At the ML-r²SCAN with HSE06 band edges level, an aluminum-for-hafnium substitution in HfMo2O8 in C2/c, monoclinic (remark: further charges may be stable) shows a transition level above valence band (+1/0) of 1.13 eV. According to ML-r²SCAN with HSE06 band edges, interstitial O in YNbO4 in I41/amd (remark: further charges may be stable) has a transition level above valence band (+1/0) of 0.93 eV. According to ML-r²SCAN with HSE06 band edges, interstitial H in Cs2UO2(P2O7) in Pmmn (remark: further charges may be stable) has a transition level above valence band (+1/0) of 2.98 eV. At the ML-HSE06 level, S vacancy in Cs2Ni3S4 in P63/mmc (remark: further charges may be stable) shows a transition level above valence band (+1/0) of 0.49 eV. At the ML-r²SCAN with HSE06 band edges level, a nitrogen vacancy in AlN12Sc4Y7 in P3m1, trigonal (remark: further charges may be stable) shows a transition level above valence band (+1/0) of 1.33 eV. According to ML-r²SCAN+rVV10 with HSE06 band edges, a niobium-for-copper substitution in CuK4NaPuSe10Te3 in P-1, triclinic (remark: further charges may be stable) has a transition level above valence band (+1/0) of 0.79 eV. According to ML-r²SCAN with HSE06 band edges, interstitial copper in CuLaO2 in R-3m, rhombohedral (remark: further charges may be stable) has a transition level above valence band (+1/0) of 2.67 eV. According to ML-DD-RSH-CAM, a selenium-for-phosphorus substitution in AsIn4P3 in P-43m, cubic (remark: further charges may be stable) has a transition level above valence band (+1/0) of 1.17 eV. At the ML-r²SCAN with HSE06 band edges level, a thulium-for-zinc substitution in CdS3Zn2 in Cc, monoclinic (remark: further charges may be stable; 4f levels left out) shows a transition level above valence band (+1/0) of 2.78 eV. According to ML-r²SCAN with HSE06 band edges, an interstitial hydrogen atom in Al2Ru3Si3 in P-1, triclinic (remark: further charges may be stable) has a transition level above valence band (+1/0) of 0.49 eV. According to ML-r²SCAN+rVV10 with HSE06 band edges, a niobium-for-tellurium substitution in BaRa2Te6Tl6 in Amm2, orthorhombic (remark: further charges may be stable) has a transition level above valence band (+1/0) of 0.46 eV. According to ML-HSE06, an indium-for-cadmium substitution in Cd3SeTe2 in Cc, monoclinic (remark: further charges may be stable) has a transition level above valence band (+1/0) of 1.48 eV.